ML-r2SCAN+rVV10 gives Ba4Bi9La5 (space group P63/mcm) a Drude plasma frequency of 1.48 eV.
ML-r²SCAN predicts that Zr5Se4 (space group C2) has a Drude plasma frequency of 1.87 eV.